# Output of a DFT surrogate (not first-principles results)

Within ML-r2SCAN with spin–orbit coupling, Na2PtI2Cl4 [I4/mmm] is found to have a r2SCAN gap with the coupling of 0.92 eV.